Rough figures, taken from calculations and perturbed at random

[approximate HSE06] monoclinic HfO2 in P21/c, single F interstitial as a nearest neighbour of a single Si atom replacing Hf (remark: the host may rearrange around Si_Hf–F_i(0); Si_Hf–F_i can rearrange into a lower defect): depth of the 0/-1 level below the CBM = 4.77 eV
[approximate HSE06] monoclinic ZrO2, complex of calcium substituting for zirconium and substitutional calcium on the zirconium sublattice (remark: the host may rearrange around Ca_Zr–Ca_Zr(0); the host may rearrange around Ca_Zr–Ca_Zr(-1)): E_C − ε(0/-1) = 4.74 eV